Calculated results with some random noise added

With approximate HSE06, we obtain for a substitutional F impurity at the O site paired with a substitutional Hf impurity at the Al site (FO–HfAl) in sapphire (aluminium oxide) a binding energy (F_O^{-} + Hf_Al^{-} -> (F_O–Hf_Al)^{2-}, isolated defects minus complex) of 2.9 eV.

Calculations on a missing C atom paired with a missing Si atom (VC–VSi) in 4H-silicon carbide with approximate HSE06 (remark: v_Si can rearrange into a lower defect) yield a binding energy (v_C^{0} + v_Si^{3-} -> (v_C–v_Si)^{3-}, isolated defects minus complex) of 3.76 eV.

With approximate HSE06, we obtain for a substitutional Al impurity at the La site paired with a substitutional Si impurity at the La site (AlLa–SiLa) in hexagonal lanthanum(III) oxide a binding energy (Al_La^{0} + Si_La^{-} -> (Al_La–Si_La)^{-}, isolated defects minus complex) of 0.42 eV.

With approximate HSE06, we obtain for a substitutional Al impurity at the Hf site paired with a substitutional Ca impurity at the Hf site (AlHf–CaHf) in monoclinic hafnium dioxide (P21/c) a binding energy (Al_Hf^{-} + Ca_Hf^{2-} -> (Al_Hf–Ca_Hf)^{3-}, isolated defects minus complex) of 0.12 eV.

With approximate HSE06, we obtain for In on Ga's site next to In on Ga's site in β-Ga2O3 (C2/m) a binding energy (neutral pair from neutral constituents, isolated defects minus complex) of -0.44 eV.

Calculations on a substitutional Y impurity at the Zr site paired with a substitutional Y impurity at the Zr site (YZr–YZr) in ordered Hf0.5Zr0.5O2 (Pc) (long-range-ordered alloy) with approximate HSE06 yield a binding energy (neutral pair from neutral constituents, isolated defects minus complex) of 0.9 eV.

With approximate HSE06, we obtain for Se at a substitutional site paired with Se at a substitutional site (SeSi–SeSi) in Si (silicon) a binding energy (EF at midgap, isolated defects minus complex) of 1.87 eV.

Calculations on a substitutional O impurity at the P site paired with interstitial H (O_P–H_i) in InP (indium(III) phosphide) with approximate HSE06 yield a binding energy (EF at the VBM, isolated defects minus complex) of 1.12 eV.